Calculated results with some random noise added

approximate HSE06 gives a C vacancy beside Si substituting for C in 4H-SiC (remark: Si_C–v_C can rearrange into a lower defect) a pair binding energy for a Fermi level at mid-gap of 1.5 eV.